Surrogate-model predictions

| crystal | symmetry | case | functional | remark | result |
|---|---|---|---|---|---|
| baddeleyite-type HfO2 | - | Al on Hf's site next to interstitial O | ML-predicted HSE06 | shallow levels aren't counted | transition level above valence band (-1/-3) 2.78 eV |
| α-Al2O3 | - | Re on the Al sublattice and the Si_Al substitutional defect side by side | ML-HSE06 | shallow levels aren't counted | location of ε(-1/-2) above the valence band edge 7.19 eV |
| α-quartz SiO2 | - | P_O-Sc_Si complex | surrogate HSE06 | shallow levels aren't counted | ε(+2/+1) above the valence band maximum 2.02 eV |
| 4H-SiC | P63mc | 1NN complex of a vacancy on the Si sublattice with the Na_i defect | estimated HSE06 | shallow levels aren't counted | ε(0/-1) referenced to the valence band edge 1.59 eV |